Machine-learning estimates, not calculations

a film of CuSe2(010) [Pnnm] on RbLuSe2(10-14) [R-3m] was studied in ML-r2SCAN+rVV10 (remark: this method failed a lab check: work of separation), where its work of separation equals 0.43 J/m².

a film of NdCd(110) [Pm-3m] on LaMg3(100) [Fm-3m] was studied in ML-r2SCAN+rVV10, where its work of separation equals 1.7 J/m².

Within ML-r2SCAN+rVV10, a film of Sr2Ru3O10(10-1) [C2/m] on TaRu(101) [P4/mmm] is found to have a work of separation of 4.94 J/m².

Within ML-r2SCAN+rVV10, a film of HfW2(111) [Fd-3m] on BN(110) [F-43m] (remark: this method failed a lab check: work of separation) is found to have a work of separation of 3.09 J/m².

P4/mbm Ta3B2(110) on R-3m Ti5Al2C3(0001) was studied in ML-r2SCAN+rVV10, where its work of separation equals 4.93 J/m².

a film of SrHg(100) [Pm-3m] on CaTe(100) [Fm-3m] was studied in ML-r2SCAN+rVV10 (remark: this method failed a lab check: work of separation), where its work of separation equals 0.61 J/m².

Within ML-r2SCAN+rVV10, a film of FeP2(101) [Pnnm] on ZnCr2O4(100) [Fd-3m] is found to have a work of separation of 2.13 J/m².

Within ML-r2SCAN+rVV10, a film of TbAs(100) [Fm-3m] on Sr2In2O5(100) [Ima2] (remark: this method failed a lab check: work of separation) is found to have a work of separation of 2.26 J/m².

Within ML-r2SCAN+rVV10, a film of InP(100) [F-43m] on CaHCl(001) [P4/nmm] is found to have a work of separation of 0.21 J/m².

Within ML-r2SCAN+rVV10, a film of YGe3(010) [Cmcm] on Ca2ZnN2(001) [I4/mmm] (remark: this method failed a lab check: work of separation) is found to have a work of separation of 1.29 J/m².

Within ML-r2SCAN+rVV10, a film of TaB(111) [Cmcm] on HgIn(10-14) [R-3m] is found to have a work of separation of 1.99 J/m².

a film of Pt2Ge(11-21) [P-62m] on Na(111) [Im-3m] was studied in ML-r2SCAN+rVV10, where its work of separation equals 1.73 J/m².

Within ML-r2SCAN+rVV10, P63/mmc Ru(10-10) on F-43m CdTe(110) (remark: this method failed a lab check: work of separation) is found to have a work of separation of 1.94 J/m².

P4/mmm NbIr(110) on I4/mmm Pt2Si(112) was studied in ML-r2SCAN+rVV10, where its work of separation equals 4.1 J/m².

a film of W(111) [Pm-3n] on Ba2NF(01-12) [R-3m] was studied in ML-r2SCAN+rVV10 (remark: this method failed a lab check: work of separation), where its work of separation equals 1.35 J/m².

Fm-3m Ir2P(110) on Fm-3m Co2MnSi(110) was studied in ML-r2SCAN+rVV10, where its work of separation equals 4.72 J/m².

Within ML-r2SCAN+rVV10, a film of HfIr3(111) [Pm-3m] on ThN(111) [Fm-3m] is found to have a work of separation of 4.41 J/m².

Within ML-r2SCAN+rVV10, a film of FeNi3(111) [Pm-3m] on C(0001) [P63/mmc] is found to have a work of separation of 0.55 J/m².

a film of CsHgF3(100) [Pm-3m] on CdTe(110) [F-43m] was studied in ML-r2SCAN+rVV10, where its work of separation equals 0.87 J/m².

Within ML-r2SCAN+rVV10, a film of YGe(010) [Cmcm] on Y2Si2O7(110) [C2/m] (remark: this method failed a lab check: work of separation) is found to have a work of separation of 1.16 J/m².

Within ML-r2SCAN+rVV10, a film of Cr3C2(001) [Pnma] on ScGe(111) [Cmcm] is found to have a work of separation of 3.41 J/m².

Within ML-r2SCAN+rVV10, a film of NbB2(11-20) [P6/mmm] on Nb3B4(001) [Immm] is found to have a work of separation of 4.68 J/m².

Within ML-r2SCAN+rVV10, a film of SrMg(100) [Pm-3m] on MgGeP2(001) [I-42d] (remark: this method failed a lab check: work of separation) is found to have a work of separation of 2.57 J/m².

Within ML-r2SCAN+rVV10, a film of Fe(110) on TaSi2(10−11) (remark: this method has passed no lab check, and failed one on pairs that react) is found to have a work of separation of 4.11 J/m².